Output of a DFT surrogate for materials that may not exist (not simulated directly):

Calculations on ordered Mg0.25Cd0.75Se (space group P-4m2, tetragonal) (temperature: 300) with ML-r2SCAN+rVV10 yield a mean lattice thermal conductivity with one isotope of each element at 300 K by the Boltzmann equation in r2SCAN of 4.9 W/(m K). With ML-r2SCAN, we obtain for CeAs2O7 (space group C2/c) (at 300 K) an isotopically pure lattice thermal conductivity of 3.10 W/(m K). With ML-r2SCAN, we obtain for C11H10O2 (space group P21, monoclinic) (temperature: 300 K) an isotopically pure lattice thermal conductivity of 1.48 W/(m K). Calculations on B2 Bi1 Ge1 S2 Te3 (space group P-1, triclinic) with ML-r2SCAN+rVV10 yield a mean lattice thermal conductivity with one isotope of each element at 300 K by the Boltzmann equation in r2SCAN of 1.99 W/(m K). Calculations on Al1 S3 Sb1 Zn3 (space group Amm2, orthorhombic) (temperature: 300) with ML-r2SCAN yield a mean lattice thermal conductivity with one isotope of each element at 300 K by the Boltzmann equation in r2SCAN of 9.5 W/(m K). Calculations on Ag3TaTe2Se2 (space group Cmm2) (at 300 K) with ML-r2SCAN+rVV10 yield an isotopically pure lattice thermal conductivity of 1.68 W/(m K). Calculations on Fe1 Nb2 Pt1 Sn2 (space group I-42d, tetragonal) (temperature: 300 K) with ML-r2SCAN yield an isotopically pure lattice thermal conductivity of 11.1 W/(m K). Calculations on ordered LiTiMoSe0.5S3.5 (space group Cm, monoclinic) with ML-r2SCAN+rVV10 yield a mean lattice thermal conductivity with one isotope of each element at 300 K by the Boltzmann equation in r2SCAN of 7.4 W/(m K). With ML-r2SCAN+rVV10, we obtain for Ag3 Se4 Ta1 (space group P-43m, cubic) a mean lattice thermal conductivity with one isotope of each element at 300 K by the Boltzmann equation in r2SCAN of 1.71 W/(m K). Calculations on ordered KNaTe4Mo0.5W0.5O12 (space group P-1, triclinic) with ML-r2SCAN yield a mean lattice thermal conductivity with one isotope of each element at 300 K by the Boltzmann equation in r2SCAN of 0.88 W/(m K). With ML-r2SCAN, we obtain for Ca1 S4 Si1 Sn1 (space group C2/m, monoclinic) a mean lattice thermal conductivity with one isotope of each element at 300 K by the Boltzmann equation in r2SCAN of 0.86 W/(m K). Calculations on O6 P1 Sb1 Zn1 (space group P-31c, trigonal) (temperature: 300 K) with ML-r2SCAN yield an isotopically pure lattice thermal conductivity of 6.8 W/(m K). With ML-r2SCAN+rVV10, we obtain for Ac2 K3 Np1 Te6 (space group C2/m, monoclinic) (temperature: 300) a mean lattice thermal conductivity with one isotope of each element at 300 K by the Boltzmann equation in r2SCAN of 2.06 W/(m K). Calculations on As3 Cs1 O12 Pb2 (space group R-3, rhombohedral) (temperature: 300) with ML-r2SCAN yield a mean lattice thermal conductivity with one isotope of each element at 300 K by the Boltzmann equation in r2SCAN of 1.41 W/(m K). With ML-r2SCAN, we obtain for Bi4 Cd1 O9 (space group P-3m1, trigonal) (temperature: 300 K) an isotopically pure lattice thermal conductivity of 1.48 W/(m K). With ML-r2SCAN+rVV10, we obtain for sodium iodide (space group Fm-3m, cubic) (temperature: 300 K) an isotopically pure lattice thermal conductivity of 2.05 W/(m K). With ML-r2SCAN+rVV10, we obtain for stannite-type copper zinc silicon selenide (temperature: 300 K) an isotopically pure lattice thermal conductivity of 5.8 W/(m K). Calculations on Pb1 Sn4 Te5 (space group I4/mmm, tetragonal) with ML-r2SCAN+rVV10 yield a mean lattice thermal conductivity with one isotope of each element at 300 K by the Boltzmann equation in r2SCAN of 1.49 W/(m K). Calculations on Cu2ZnIn2S5 (space group Cm) (at 300 K) with ML-r2SCAN yield an isotopically pure lattice thermal conductivity of 8.1 W/(m K). Calculations on O3 Sn1 Zr1 (space group R-3, rhombohedral) (temperature: 300 K) with ML-r2SCAN+rVV10 yield an isotopically pure lattice thermal conductivity of 10.2 W/(m K). Calculations on F8 Pb2 Tc1 (space group C2/m, monoclinic) (temperature: 300) with ML-r2SCAN yield a mean lattice thermal conductivity with one isotope of each element at 300 K by the Boltzmann equation in r2SCAN of 1.05 W/(m K). Calculations on Ca1 Pb15 Rb2 Se20 Si1 (space group P-1, triclinic) with ML-r2SCAN+rVV10 yield a mean lattice thermal conductivity with one isotope of each element at 300 K by the Boltzmann equation in r2SCAN of 0.45 W/(m K). With ML-r2SCAN+rVV10, we obtain for KHg2O2Cl (space group P6222) (at 300 K) an isotopically pure lattice thermal conductivity of 1.25 W/(m K). With ML-r2SCAN, we obtain for Cd1 Cs2 F5 P1 Zn1 (space group P4/nmm, tetragonal) (temperature: 300 K) an isotopically pure lattice thermal conductivity of 1.28 W/(m K). With ML-r2SCAN, we obtain for lanthanum tantalate (space group Pna21, orthorhombic) (temperature: 300 K) an isotopically pure lattice thermal conductivity of 2.43 W/(m K). Calculations on Au4 Bi1 Cs1 N10 Sn2 (space group R3m, rhombohedral) (temperature: 300 K) with ML-r2SCAN yield an isotopically pure lattice thermal conductivity of 3.8 W/(m K). Calculations on Sr10Ca5Si2Sn4Sb18 (space group P-1) with ML-r2SCAN+rVV10 yield a mean lattice thermal conductivity with one isotope of each element at 300 K by the Boltzmann equation in r2SCAN of 0.78 W/(m K). With ML-r2SCAN+rVV10, we obtain for BaSr6CaSe8 (space group Cmmm) (at 300 K) an isotopically pure lattice thermal conductivity of 7.2 W/(m K). With ML-r2SCAN, we obtain for Li3TlIn2O6 (space group Pmc21) (at 300 K) an isotopically pure lattice thermal conductivity of 3.4 W/(m K). With ML-r2SCAN, we obtain for Ca12 F1 K1 O26 Se2 Si4 (space group R-3m, rhombohedral) (temperature: 300 K) an isotopically pure lattice thermal conductivity of 2.28 W/(m K). With ML-r2SCAN, we obtain for As2 Cu8 Nb2 O9 S9 (space group P4, tetragonal) (temperature: 300 K) an isotopically pure lattice thermal conductivity of 1.02 W/(m K). Calculations on lithium dysprosium double tungstate (space group P2/c, monoclinic) (temperature: 300 K) with ML-r2SCAN yield an isotopically pure lattice thermal conductivity of 1.82 W/(m K).